Surrogate-model predictions

1. diamond cubic Si in Fd-3m, nearest-neighbor pair of a Cr interstitial and Se replacing a Si atom: ML-estimated HSE06 binding energy for E_F pinned at the valence band's top -0.34 eV
2. Ge in Fd-3m, Hf interstitial [+2], diamond-cubic: ML-predicted HSE06 kinetic barrier to long-range diffusion 1.51 eV